Surrogate-model predictions

## bcc Ra(110) deposited on c-BN(110)
estimated r2SCAN+rVV10 results
remark: this method failed a lab check: work of separation
interface separation energy: 1.2 J m-2

## tetragonal MoO2(100) deposited on orthorhombic KO(111)
estimated r2SCAN+rVV10 results
remark: this method failed a lab check: work of separation
interface separation energy: 0.7 J m-2

## hcp Tl(10-11) deposited on hexagonal Nb2GaC(10-10)
estimated r2SCAN+rVV10 results
interface separation energy: 1.3 J m-2

## C15 YNi2(111) deposited on zinc-blende ZnTe(111)A
estimated r2SCAN+rVV10 results
remark: this method failed a lab check: work of separation
interface separation energy: 2.3 J m-2

## orthorhombic Ti3B4(001) deposited on fcc Cu(100)
estimated r2SCAN+rVV10 results
interface separation energy: 3.1 J m-2

## tetragonal Ta2Ni(110) deposited on hexagonal CdSe(10-10)
estimated r2SCAN+rVV10 results
remark: this method failed a lab check: work of separation
interface separation energy: 2.4 J m-2

## hexagonal PtSb(10-11) deposited on fcc Pt(111)
estimated r2SCAN+rVV10 results
interface separation energy: 2.8 J m-2

## bcc Li(110) deposited on tetragonal Mo3B2(100)
estimated r2SCAN+rVV10 results
interface separation energy: 2.6 J m-2

## P63/mmc AuSn(0001) on I4/mcm Fe2B(001)
estimated r2SCAN+rVV10 results
interface separation energy: 2.9 J m-2

## tetragonal MoO2(100) deposited on trigonal Sm2O2Se(01-11)
estimated r2SCAN+rVV10 results
remark: this method failed a lab check: work of separation
interface separation energy: 0.9 J m-2

## Pnnm OsAs2(010) on Fm-3m ZrO2(111)
estimated r2SCAN+rVV10 results
interface separation energy: 0.9 J m-2

## Pnma NiSi(001) on P4/nmm HfSiS(001)
estimated r2SCAN+rVV10 results
interface separation energy: 1.1 J m-2

## Fm-3m SrO(100) on P-31m SrSb2O6(10-12)
estimated r2SCAN+rVV10 results
interface separation energy: 1.1 J m-2

## Fm-3m Rh(111) on Pm-3m ZrIr3(100)
estimated r2SCAN+rVV10 results
interface separation energy: 5.4 J m-2

## cubic Co2MnGa(110) deposited on cubic Si(110)
estimated r2SCAN+rVV10 results
remark: this method failed a lab check: work of separation
interface separation energy: 3.6 J m-2

## orthorhombic IrGe(001) deposited on antiperovskite Ti3InN(100)
estimated r2SCAN+rVV10 results
interface separation energy: 3.7 J m-2

## anti-ThCr2Si2-type La2BiO2(101) deposited on orthorhombic ScSi(001)
estimated r2SCAN+rVV10 results
interface separation energy: 1.4 J m-2

## CsCl-type PrHg(111) deposited on cubic Ca3BiN(110)
estimated r2SCAN+rVV10 results
remark: this method failed a lab check: work of separation
interface separation energy: 1.6 J m-2

## La(001)/MgB2(10−11)
estimated r2SCAN+rVV10 results
remark: this method has passed no lab check, and failed one on pairs that react
work of interfacial separation per unit area: 2.3 J m-2

## Cmcm Sr2Ta2O7(010) on Pnma NdGaO3(100)
estimated r2SCAN+rVV10 results
interface separation energy: 1.3 J m-2

## Al3Sc(111) on Ta2O5(100) (B-type pentoxide structure)
estimated r2SCAN+rVV10 results
remark: this method failed a lab check: a work of adhesion's change between two substrates
work of interfacial separation per unit area: 1.3 J m-2

## cubic Ge(111) deposited on orthorhombic ScAlO3(001)
estimated r2SCAN+rVV10 results
interface separation energy: 1.2 J m-2

## Tl(0001)/HfC(110)
estimated r2SCAN+rVV10 results
remark: this method has passed no lab check, and failed one on pairs that react
work of interfacial separation per unit area: 2 J m-2

## η′-Cu6Sn5(100) deposited on fcc Pt(100)
estimated r2SCAN+rVV10 results
interface separation energy: 3.6 J m-2

## tetragonal HfH2(112) deposited on orthorhombic Ag2BaSnS4(001)
estimated r2SCAN+rVV10 results
remark: this method failed a lab check: work of separation
interface separation energy: 1.6 J m-2

## Ir(111)/Mo-terminated Mo3Si(110)
estimated r2SCAN+rVV10 results
remark: this method has passed no lab check, and failed one on pairs that react
work of interfacial separation per unit area: 5.2 J m-2

## β-Zr2N2S(0001) deposited on rhombohedral KLaO2(0001)
estimated r2SCAN+rVV10 results
interface separation energy: 0.4 J m-2

## CuPd(110)/LaScO3(100)
estimated r2SCAN+rVV10 results
remark: this method failed a lab check: a work of adhesion's change between two substrates
work of interfacial separation per unit area: 1.3 J m-2

## B2 TiTc(110) deposited on orthorhombic BaZnOS(010)
estimated r2SCAN+rVV10 results
remark: this method failed a lab check: work of separation
interface separation energy: 1.4 J m-2

## L12 CuAu3(100) deposited on orthorhombic Pd7Se4(010)
estimated r2SCAN+rVV10 results
interface separation energy: 2.5 J m-2

## P6222 NbGe2(10-10) on Cmcm SrSn(010)
estimated r2SCAN+rVV10 results
interface separation energy: 1.6 J m-2

## hexagonal Mg(0001) deposited on B2 TiRe(111)
estimated r2SCAN+rVV10 results
interface separation energy: 2.8 J m-2